Surrogate-model predictions

A missing O atom adjacent to interstitial Cu in m-HfO₂ was studied in ML-estimated hybrid DFT (HSE06), where its binding energy (positive if they attract) (v_O(0) + Cu_i(-1) → v_O–Cu_i(-1)) equals 1.49 eV. A Mg substitutional on C adjacent to a P substitutional on Si in 4H-SiC was studied in ML-hybrid DFT (HSE06), where its binding energy (positive if they attract) (Fermi level at the valence band's top) equals -0.03 eV.